These calculated values have been blurred a little, so none is exact.

The approximate HSE functional places the pair binding energy (positive means attraction) for neutral pair from neutral constituents for a nitrogen-vacancy complex (N_Ge–V_Ge) in Ge at 1.67 eV.
Our approximate HSE estimate of the pair binding energy (positive means attraction) for neutral pair from neutral constituents for Al on Mg's site next to a vacancy of Mg in MgO (Fm-3m) is about 6.52 eV.
Based on approximate HSE, the pair binding energy (positive means attraction) for neutral pair from neutral constituents for an indium–sulfur defect pair (In_Ga–S_O) in β-Ga2O3 is estimated at about -0.42 eV.
In the approximate HSE description of a carbon–carbon defect pair (C_Si–C_i) in Si, the pair binding energy (positive means attraction) for neutral pair from neutral constituents is about 1.24 eV.
At the approximate HSE level, the pair binding energy (positive means attraction) for neutral pair from neutral constituents for a selenium–silicon defect pair (Se_Si–Si_i) in Si (remark: Se_Si–Si_i(0) has rearranged away from the named sites) is 3.13 eV.
Approximate HSE | a niobium–hydrogen defect pair (Nb_Ti–H_i) in anatase (TiO2) | pair binding energy (positive means attraction) for neutral pair from neutral constituents | about -0.04 eV
Based on approximate HSE, the pair binding energy (positive means attraction) for neutral pair from neutral constituents for a carbon–sulfur defect pair (C_Si–S_Si) in Si is estimated at 1.19 eV.
The table lists the approximate HSE pair binding energy (positive means attraction) for neutral pair from neutral constituents for a fluorine–nitrogen defect pair (F_O–N_O) in theta-Al2O3 as 4.63 eV.
The pair binding energy (positive means attraction) for neutral pair from neutral constituents for Ga on As's site next to Si on As's site in zinc-blende GaAs (F-43m), according to approximate HSE, is about 0.4 eV.
Modelling an iron–lithium defect pair (Fe_Ga–Li_Ga) in monoclinic Ga2O3 with approximate HSE, one finds that the pair binding energy (positive means attraction) for neutral pair from neutral constituents is 0.13 eV.
With the approximate HSE functional, the pair binding energy (positive means attraction) for neutral pair from neutral constituents for a carbon–carbon defect pair (C_Si–C_Si) in Si works out to -1.45 eV.
For Sn on C's site next to a vacancy of C in C (Fd-3m), the approximate HSE pair binding energy (positive means attraction) for neutral pair from neutral constituents is 9.38 eV.
